Estimated by a model fitted to DFT

Sr (001)/litharge-type PbO (001) stack
functional: surrogate r2SCAN+rVV10
remark: this method failed a lab check: a work of adhesion's change between two substrates
W_sep: 0.4 J m-2

P-3m1 Ta2C(01-11) on Fd-3m LaRh2(111)
functional: surrogate r2SCAN+rVV10
W_sep: 3 J m-2

cubic Mg3NF3 (100)/tetragonal AgAlSe2 (101) interface
functional: surrogate r2SCAN+rVV10
W_sep: 0.5 J m-2

rhombohedral Cs2O (0001)/rhombohedral KLaTe2 (0001) interface
functional: surrogate r2SCAN+rVV10
W_sep: 0.2 J m-2

orthorhombic V6Si5 (011)/C15 NdPt2 (110) interface
functional: surrogate r2SCAN+rVV10
W_sep: 3.4 J m-2

tetragonal TiH2 (101)/orthorhombic ZrGe2 (010) interface
functional: surrogate r2SCAN+rVV10
W_sep: 2.5 J m-2

antiperovskite Ti3AlN (110)/orthorhombic Sr2SnS4 (010) interface
functional: surrogate r2SCAN+rVV10
remark: this method failed a lab check: work of separation
W_sep: 2.5 J m-2

trigonal SnSe2 (0001)/InSe (0001) (P63/mmc) interface
functional: surrogate r2SCAN+rVV10
W_sep: 0.3 J m-2

orthorhombic SrCaGe (001)/trigonal GeO2 (10-10) interface
functional: surrogate r2SCAN+rVV10
W_sep: 2.8 J m-2

tetragonal FePt (101)/orthorhombic Cu2GeTe3 (121) interface
functional: surrogate r2SCAN+rVV10
W_sep: 2 J m-2

tetragonal NbTe4 (111)/bcc W (110) interface
functional: surrogate r2SCAN+rVV10
W_sep: 2.6 J m-2

tetragonal Sn (110)/CsCl-type HoHg (100) interface
functional: surrogate r2SCAN+rVV10
W_sep: 2.4 J m-2

orthorhombic CuSbS2 (001)/orthorhombic Bi2O2S (110) interface
functional: surrogate r2SCAN+rVV10
W_sep: 0.5 J m-2

Cu (111)/Al-terminated 312 MAX-type Ti3AlC2 (0001) stack
functional: surrogate r2SCAN+rVV10
remark: this method has passed no lab check, and failed one on pairs that react
W_sep: 3.2 J m-2

I4/mmm In(110) on Pm-3m ThRh3(110)
functional: surrogate r2SCAN+rVV10
W_sep: 3.6 J m-2

A15 Nb3Te (100)/cubic Cs2TeBr6 (100) interface
functional: surrogate r2SCAN+rVV10
remark: this method failed a lab check: work of separation
W_sep: 0.6 J m-2

cubic RuAl (100)/fcc Pb (111) interface
functional: surrogate r2SCAN+rVV10
W_sep: 3.3 J m-2

tetragonal Ta3B2 (100)/tetragonal ScVO4 (110) interface
functional: surrogate r2SCAN+rVV10
remark: this method failed a lab check: work of separation
W_sep: 2.1 J m-2

P3121 BiPO4(0001) on Fm-3m Rb2TeCl6(111)
functional: surrogate r2SCAN+rVV10
W_sep: 0.4 J m-2

hexagonal Zr3Al3C5 (0001)/cubic YB6 (111) interface
functional: surrogate r2SCAN+rVV10
W_sep: 2.2 J m-2

δ-NbN (100)/rhombohedral KPrTe2 (10-14) interface
functional: surrogate r2SCAN+rVV10
remark: this method failed a lab check: work of separation
W_sep: 0.9 J m-2

orthorhombic CoB (001)/orthorhombic CsCuO (010) interface
functional: surrogate r2SCAN+rVV10
remark: this method failed a lab check: work of separation
W_sep: 0.8 J m-2

antifluorite Ir2P (110)/monoclinic As2Te3 (201) interface
functional: surrogate r2SCAN+rVV10
remark: this method failed a lab check: work of separation
W_sep: 1.6 J m-2

C15 YPt2 (111)/rhombohedral Cs2O (0001) interface
functional: surrogate r2SCAN+rVV10
remark: this method failed a lab check: work of separation
W_sep: 0.7 J m-2